{"formula": "BaSiF6(11-20)/ZnAl2S4(100) interface", "xc": "ML-r2SCAN+rVV10", "remark": "this method failed a lab check", "W_sep [J/m^2]": 0.4}
{"formula": "Sn(110)/CsO(010) interface", "xc": "ML-r2SCAN+rVV10", "remark": "this method failed a lab check", "W_sep [J/m^2]": 0.5}